Rough figures, taken from calculations and perturbed at random

Al migration by the interstitial mechanism in HfZrO4 (space group Pc) (ordered ferroelectric, charge +3) was studied in approximate HSE06, where its energy barrier for diffusion (excluding formation) (along [1 0 0]) equals 2.98 eV.
Within approximate HSE06, the 1NN complex of C substituting for N with substitutional C on the N site in wurtzite GaN (remark: C_N–C_N(+4) may not be converged; the host may rearrange around C_N–C_N(+4)) is found to have a transition level for +4/+2 relative to the VBM of 0.63 eV.
Within approximate HSE06, a complex of N at a Si site and a vacant Si site in silicon is found to have a 0/-1 level, VBM-referenced of 0.74 eV.
The Zn_Ga-Zn_Ga complex in InGaZnO4 (space group P2/m) (an ordered alloy) was studied in approximate HSE06, where its distance of the +1/0 level below the conduction band equals 2.87 eV.
Within approximate r2SCAN, Hf_Ge with a neighbouring V_Ge in the -4 charge state in GeO2 (rutile) is found to have a migration energy (along [1 1 0]) of 4 eV.
Within approximate HSE06, the Ti_Hf-Zr_Hf complex in baddeleyite-type HfO2 is found to have a transition level above valence band (0/-1) of 3.97 eV.
Within approximate HSE06, substitutional Cl on the S site as a nearest neighbour of substitutional Re on the W site in bulk 2H-WS2 is found to have an energy of the +1/0 transition above the valence band top of 0.28 eV.
La on Ca's site next to Na on Ca's site in fluorite CaF2 was studied in approximate HSE06, where its 0/-1 transition level relative to the CBM (downward) equals 0.12 eV.